# Approximate values from a learned model for possibly hypothetical materials (not simulated directly)

Formula; Symmetry; Theory; Remark; Result
KCsZrTe3; P2_1/m; ML-r²SCAN+rVV10; -; predicted band gap 0.82 eV
CoRhBi; I-4m2; ML-r²SCAN+rVV10; -; formation energy 0.16 eV/atom
2L-MnI2; -; ML-r²SCAN+rVV10; this method failed a lab check; work of separation 0.198 J/m²
Ca5Au2/AlSb(001) contact; -; ML-r2SCAN; -; interface energy -1.01 J/m²
Fr3(B12H12)I; R-3m; ML-r2SCAN; -; mean electron effective mass 0.37 m_e
Rb16SrHg7F32; P4/mmm; ML-HSE06; -; electronic permittivity 2.19
InP0.5625Sb0.4375/Al0.75Ga0.25As0.625Sb0.375 interface grown on InP0.1875Sb0.8125(001); -; ML-HSE06 + spin-orbit coupling; this method failed a lab check; electron barrier from the first layer into the second 0.44 eV
Pb(111) on LaScO3(010) (orthorhombic perovskite structure); -; ML-r²SCAN+rVV10 with HSE06 band edges; -; electron barrier 2.66 eV
Hf2TaN(11-26) slab; R-3m; ML-PBEsol; -; work function 3.72 eV
amorphous Ga97Sc3 oxynitride with 23% N; -; ML-r2SCAN; a learned potential made the glass; formation energy -1.89 eV/atom
Fm-3m Rb2PbCl6(100) on Pa-3 ZnSe2(110), fit 2; -; ML-r²SCAN+rVV10 with HSE06 band edges; -; valence offset (film less substrate) -2.03 eV
Si0.59375Ge0.40625/Si0.3125Ge0.6875 interface grown on GaAs(110); -; ML-HSE06 + spin-orbit coupling; this method failed a lab check; hole barrier from the first layer into the second -0.16 eV